compound, space group, method, formation energy per atom [eV/atom]
Eu3Zr2GaSn2Pd5, P63/mmc, ML-r2SCAN meta-GGA, -0.80